Estimates, from a fitted model

ML-estimated bandgap [eV]:
V₇HoS₂O₂₃: 2.0
Ba₃.₆Pb₀.₄Ge₃S₉Cl₂: 2.8
Cs₀.₇Rb₀.₃HgGaO₃: 2.9
CaNa₃KN₂: 1.5
YbS₃B: 2.1
Bi₂EuS₄ (Pnma, No. 62): 1.0
NaPSe₂: 2.1
K₀.₁₆Li₁.₈₄CuO₂: 2.0